Values estimated by a neural network for materials that may not exist

crystalline YTaN2 on amorphous Al2O3 was studied in ML-r2SCAN meta-GGA (remark: a learned potential made the glass), where its work of separation W_sep without relaxation equals 1.76 J/m2.
Within ML-r2SCAN meta-GGA, a-Al2O3 with a BaNi metal gate (remark: a learned potential made the glass) is found to have a work of separation W_sep without relaxation of 1.88 J/m2.
largely disordered LaTl on amorphous HfO2 was studied in ML-r2SCAN meta-GGA (remark: a learned potential made the glass), where its work of separation W_sep without relaxation equals 2.96 J/m2.
a-ZrO2 with a crystalline HfTaC2 metal gate was studied in ML-r2SCAN meta-GGA (remark: a learned potential made the glass), where its work of separation W_sep without relaxation equals 2.17 J/m2.
Within ML-r2SCAN meta-GGA, In3Ba on amorphous SiO2 (remark: a learned potential made the glass) is found to have a work of separation W_sep without relaxation of 1.24 J/m2.
Within ML-r2SCAN meta-GGA, Sc3In on amorphous ZrO2 (remark: a learned potential made the glass) is found to have a work of separation W_sep without relaxation of 4.27 J/m2.
Within ML-r2SCAN meta-GGA, a-Al2O3 with a Co3Ir metal gate, with 4.5 O/nm² at the interface (remark: a learned potential made the glass) is found to have a work of separation W_sep without relaxation of 1.99 J/m2.
Within ML-r2SCAN meta-GGA, a-ZrO2 with a Zr metal gate, with 4.5 O/nm² at the interface (remark: a learned potential made the glass) is found to have a work of separation W_sep without relaxation of 3.92 J/m2.
Within ML-r2SCAN meta-GGA, a-SiO2 with an Au3Mn metal gate (remark: a learned potential made the glass) is found to have a work of separation W_sep without relaxation of 0.15 J/m2.
Within ML-r2SCAN meta-GGA, crystalline ScTa on amorphous ZrO2 (remark: a learned potential made the glass) is found to have a work of separation W_sep without relaxation of 4.66 J/m2.
Within ML-r2SCAN meta-GGA, Au3Bi on amorphous Al2O3 (remark: a learned potential made the glass) is found to have a work of separation W_sep without relaxation of 0.42 J/m2.
BiMo on amorphous ZrO2 was studied in ML-r2SCAN meta-GGA (remark: a learned potential made the glass), where its work of separation W_sep without relaxation equals 0.23 J/m2.
a-Al2O3 with a ZrTa metal gate was studied in ML-r2SCAN meta-GGA (remark: a learned potential made the glass), where its work of separation W_sep without relaxation equals 3.49 J/m2.
a-SiO2 with a MgNi metal gate was studied in ML-r2SCAN meta-GGA (remark: a learned potential made the glass), where its work of separation W_sep without relaxation equals 1.05 J/m2.
a-Al2O3 with a Ga3Al metal gate, with 4.5 O/nm² at the interface was studied in ML-r2SCAN meta-GGA (remark: a learned potential made the glass), where its work of separation W_sep without relaxation equals 2.66 J/m2.
a-HfO2 with a crystalline Hf3VN4 metal gate was studied in ML-r2SCAN meta-GGA (remark: a learned potential made the glass), where its work of separation W_sep without relaxation equals 2.47 J/m2.
Within ML-r2SCAN meta-GGA, Au3Mo on amorphous Al2O3 (remark: a learned potential made the glass) is found to have a work of separation W_sep without relaxation of 0.70 J/m2.
a-HfO2 with a Pd3La metal gate was studied in ML-r2SCAN meta-GGA (remark: a learned potential made the glass), where its work of separation W_sep without relaxation equals 2.34 J/m2.
a-Al2O3 with a crystalline BeCr metal gate was studied in ML-r2SCAN meta-GGA (remark: a learned potential made the glass), where its work of separation W_sep without relaxation equals 2.57 J/m2.
Ta3Y on amorphous ZrO2 was studied in ML-r2SCAN meta-GGA (remark: a learned potential made the glass), where its work of separation W_sep without relaxation equals 3.78 J/m2.
Within ML-r2SCAN meta-GGA, a-HfO2 with a crystalline Ti3TaC4 metal gate, with 4.5 O/nm² at the interface (remark: a learned potential made the glass) is found to have a work of separation W_sep without relaxation of 3.40 J/m2.
Within ML-r2SCAN meta-GGA, a-ZrO2 with a CoSc metal gate (remark: a learned potential made the glass) is found to have a work of separation W_sep without relaxation of 4.03 J/m2.
Within ML-r2SCAN meta-GGA, a-Al2O3 with a crystalline HfZr metal gate (remark: a learned potential made the glass) is found to have a work of separation W_sep without relaxation of 4.02 J/m2.
a-Al2O3 with a TaW metal gate was studied in ML-r2SCAN meta-GGA (remark: a learned potential made the glass), where its work of separation W_sep without relaxation equals 2.92 J/m2.